{"compound": "Zn5Au5Ba2", "space_group": "Pmmm", "method": "ML-DFT (r2SCAN)", "interband ε2 (3 eV)": 6.12}